Surrogate-model predictions

{"formula": "HfO2", "case": "Co interstitial in charge state +1, monoclinic", "xc": "ML-HSE06", "migration enthalpy [eV]": 2.85}
{"formula": "hexagonal La2O3", "case": "0 state of Se substituting O and migrating via a O vacancy", "xc": "estimated HSE06", "kinetic barrier to long-range diffusion [eV]": 2.95}